At the ML-r2SCAN level, orthorhombic SrAu2Al4 (Pnma) shows a plasma frequency of 4.0 eV.
According to ML-r²SCAN with hybrid band edges, an a-Dy0.6Si0.4O1.03N0.44/4H-SiC gate stack (remark: a learned potential made the glass; this method failed a lab check; 4f levels left out) has an electron barrier of 0.9 eV.
According to ML-r²SCAN+D3, melt-quenched amorphous Ga81Si19 (remark: a learned potential made the glass) has a predicted gap without tail states of 1.8 eV.
According to ML-r2SCAN, glassy La0.69Ti0.16Si0.15O1.655 (remark: a learned potential made the glass) has a formation energy of -3.5 eV/atom.